Properties predicted by machine learning for materials that may not exist (not simulated directly)

Within ML-r2SCAN, SrCdS2 [Pna21, orthorhombic] is found to have a k²_max (thickness-shear mode) of 25.3 %.
ZnSc2SnO6 [R3, rhombohedral] was studied in ML-r2SCAN, where its k²_max (thickness-shear mode) equals 1.8 %.
Within ML-r²SCAN+rVV10 and r²SCAN, Mg3Ge2O5(OH)4 [P31m, trigonal] is found to have a k²_max (thickness-shear mode) of 4.7 %.
K2MgSiSe4 [I-42m, tetragonal] was studied in ML-r²SCAN+rVV10 and r²SCAN, where its k²_max (thickness-shear mode) equals 1.7 %.
Within ML-r2SCAN, ScTaGe2O8 [I-4m2, tetragonal] is found to have a k²_max (thickness-shear mode) of 2.1 %.
RaYPdFeO5 [P4mm, tetragonal] was studied in ML-PBEsol+U, where its k²_max (thickness-shear mode) equals 4.8 %.
WCrO6 [Amm2] was studied in ML-r2SCAN, where its k²_max (thickness-shear mode) equals 2.2 %.
Within ML-r2SCAN, Cs2BaP4O12 [I-4, tetragonal] is found to have a k²_max (thickness-shear mode) of 1.8 %.